Machine-learning estimates, not calculations

With ML-predicted HSE06, we obtain for diffusing Sc interstitials carrying total charge +3 in Cu2O (cuprite) an activation energy for migration of 0.64 eV. Calculations on vacancy-mediated Nb_Ga (V_Ga partner) with charge -1 in zinc-blende GaP with ML-predicted r2SCAN yield a hopping barrier for long-range diffusion of 2.21 eV. With estimated HSE06, we obtain for a nearest-neighbor pair of interstitial Co and B in place of one Hf atom in monoclinic HfO2 a binding energy of the pair in charge state +2 of 2.56 eV. With ML-estimated HSE06, we obtain for indium on the tin site next to an In_Sn substitution in rutile SnO2 a binding energy of the neutral pair of 0.73 eV. Calculations on a nearest-neighbor pair of Nb on the Ga site and a N atom occupying an O site in InGaZnO4 in P2/m (an ordered alloy) with estimated HSE06 yield a binding energy of the complex formed via N_O(+5) + Nb_Ga(+2) → N_O–Nb_Ga(+7) of -2.36 eV. Calculations on Si migration by the interstitial mechanism in Al2O3 in C2/m (θ-phase, charge -2) with surrogate r2SCAN yield a migration barrier of 0.96 eV. Calculations on nitrogen incorporated on the oxygen sublattice adjacent to a vanadium interstitial defect in A-type lanthanum oxide with estimated HSE yield an E_bind (positive = bound) for neutral pair from neutral constituents of 2.57 eV. Calculations on substitutional arsenic on the gallium sublattice next to a V_Ga vacancy in beta-Ga2O3 with ML-estimated HSE06 yield a complex binding energy for total charge -1 of 2.74 eV.